Crystal & Method & Remark & Ideal work of separation [J m-2] \\
\hline
film of W(110) on B-type pentoxide-structured Ta2O5(111) & ML-r2SCAN+rVV10 & this method failed a lab check & 1.8 \\
film of Re(0001) on V-terminated aluminium diboride-structured VB2(0001) & ML-r2SCAN+rVV10 & this method failed a lab check & 5.9 \\
film of CuZn(110) on rock salt-structured SrO(001) & ML-r2SCAN+rVV10 & this method failed a lab check & 0.8 \\
film of Ir(001) on CuAl2-structured Mo2B(101) & ML-r2SCAN+rVV10 & this method failed a lab check & 5.7 \\